ML-DFT (r2SCAN) gives the (310) surface of La2O2Se (Im-3m) an ionization energy of 4.15 eV.
ML-r2SCAN+rVV10 predicts that the (001) surface of Rb2WSe4 (Pnma) has an ionization energy of 4.84 eV.
ML-DFT (r2SCAN) predicts that the (001) surface of BaTa2MnSiN6 (P-1) has an ionization energy of 1.75 eV.
ML-r2SCAN+rVV10 gives the (11-1) surface of RbNa2GeS3 (C2/m) an ionization energy of 4.13 eV.